Estimated by a model fitted to DFT

The Mn–Li complex (Mn_i–Li_i) in cubic diamond (C) was studied in ML-HSE, where its binding energy (positive if they attract) (Li_i(+1) + Mn_i(+2) → Li_i–Mn_i(+3)) equals -1 eV.
Within estimated r²SCAN, Ru_i migration in wurtzite BeO (P63mc) (+1 charge state) is found to have a migration barrier of 1.35 eV.